Output of a DFT surrogate for real and hypothetical materials (not first-principles results).

When monoclinic O6 W1 Y2 Zn1 (No. 14) is calculated with ML-r2SCAN meta-GGA, the centroid of the phonon DOS is 320 cm-1.

When monoclinic Ir2 Rh2 Si4 Sr1 Y1 (No. 8) is calculated with ML-r2SCAN meta-GGA, the mean sound speed is 3.44 km/s.